Estimated by a model fitted to DFT

At the estimated r²SCAN+rVV10 level, Fm-3m ScAs(100) on Fm-3m CdF2(110) (remark: this method failed a lab check: work of separation) shows a work of separation W$_{sep}$ of 1.43 J/m2.

At the estimated r²SCAN+rVV10 level, ScS(100) [Fm$\bar{3}$m] on InP(100) [F$\bar{4}$3m] (remark: this method failed a lab check: work of separation) shows a work of separation W$_{sep}$ of 0.88 J/m2.

According to estimated r²SCAN+rVV10, InBr(010) [Cmcm] on PbS(110) [Fm$\bar{3}$m] has a work of separation W$_{sep}$ of 0.42 J/m2.

According to estimated r²SCAN+rVV10, a film of NiAl(110) on B-terminated aluminium diboride-structured AlB$_{2}$(0001) (remark: this method has passed no lab check, and failed one on pairs that react) has a work of separation W$_{sep}$ of 3.17 J/m2.

According to estimated r²SCAN+rVV10, AuSn(10$\bar{1}$1) [P6$_{3}$/mmc] on NaBr(100) [Fm$\bar{3}$m] (remark: this method failed a lab check: work of separation) has a work of separation W$_{sep}$ of 0.4 J/m2.

According to estimated r²SCAN+rVV10, Fm-3m Pd(111) on P-6m2 LiPd(0001) has a work of separation W$_{sep}$ of 3.78 J/m2.

According to estimated r²SCAN+rVV10, Bi$_{2}$Te$_{2}$Se(0001) [R$\bar{3}$m] on Se(10$\bar{1}$0) [P3$_{1}$21] has a work of separation W$_{sep}$ of 0.21 J/m2.

At the estimated r²SCAN+rVV10 level, P63/mmc Cr2AlC(0001) on Fm-3m ZrB12(111) shows a work of separation W$_{sep}$ of 6.38 J/m2.

According to estimated r²SCAN+rVV10, Fm-3m K2Te(111) on Fdd2 PtF4(110) has a work of separation W$_{sep}$ of 1.49 J/m2.

At the estimated r²SCAN+rVV10 level, Bi$_{2}$Ir$_{2}$O$_{7}$(110) [Fd$\bar{3}$m] on CoSi(110) [P2$_{1}$3] shows a work of separation W$_{sep}$ of 2.32 J/m2.

According to estimated r²SCAN+rVV10, LaPd$_{3}$(100) [Pm$\bar{3}$m] on Ti(0001) [P6$_{3}$/mmc] has a work of separation W$_{sep}$ of 4.6 J/m2.

At the estimated r²SCAN+rVV10 level, Pm-3m YbPd(111) on P21/c MoO2(100) shows a work of separation W$_{sep}$ of 1.77 J/m2.

At the estimated r²SCAN+rVV10 level, ZrTe(10$\bar{1}$0) [P$\bar{6}$m2] on LuPd(100) [Pm$\bar{3}$m] shows a work of separation W$_{sep}$ of 1.88 J/m2.

According to estimated r²SCAN+rVV10, PrOI(001) [P4/nmm] on BiSe$_{2}$(100) [C2/m] has a work of separation W$_{sep}$ of 0.27 J/m2.

At the estimated r²SCAN+rVV10 level, I4/mmm Y2BiO2(001) on Fdd2 TiP2S6(100) (remark: this method failed a lab check: work of separation) shows a work of separation W$_{sep}$ of 2.27 J/m2.

According to estimated r²SCAN+rVV10, Pt(111) [Fm$\bar{3}$m] on BaBr$_{2}$(100) [Pnma] (remark: this method failed a lab check: work of separation) has a work of separation W$_{sep}$ of 0.75 J/m2.

According to estimated r²SCAN+rVV10, ScGe$_{2}$(010) [Cmcm] on Cu$_{2}$CdSnS$_{4}$(001) [I$\bar{4}$2m] (remark: this method failed a lab check: work of separation) has a work of separation W$_{sep}$ of 1.61 J/m2.

According to estimated r²SCAN+rVV10, SrPd$_{2}$(111) [Fd$\bar{3}$m] on LaFeO$_{3}$(110) [Pnma] (remark: this method failed a lab check: work of separation) has a work of separation W$_{sep}$ of 1.93 J/m2.

At the estimated r²SCAN+rVV10 level, RuO$_{2}$(101) [P4$_{2}$/mnm] on IrGe$_{4}$(0001) [P3$_{1}$21] shows a work of separation W$_{sep}$ of 1.83 J/m2.

According to estimated r²SCAN+rVV10, YZn(100) [Pm$\bar{3}$m] on CsCl(100) [Pm$\bar{3}$m] (remark: this method failed a lab check: work of separation) has a work of separation W$_{sep}$ of 0.71 J/m2.

At the estimated r²SCAN+rVV10 level, Au(111) [Fm$\bar{3}$m] on PrOI(001) [P4/nmm] (remark: this method failed a lab check: work of separation) shows a work of separation W$_{sep}$ of 0.37 J/m2.

At the estimated r²SCAN+rVV10 level, LiI(100) [Fm$\bar{3}$m] on Ca$_{4}$As$_{2}$O(101) [I4/mmm] shows a work of separation W$_{sep}$ of 0.7 J/m2.

At the estimated r²SCAN+rVV10 level, Ta$_{2}$C(01$\bar{1}$1) [P$\bar{3}$m1] on YH$_{2}$(111) [Fm$\bar{3}$m] shows a work of separation W$_{sep}$ of 2.13 J/m2.

At the estimated r²SCAN+rVV10 level, CrB(010) [Cmcm] on LaSn$_{3}$(100) [Pm$\bar{3}$m] shows a work of separation W$_{sep}$ of 3.22 J/m2.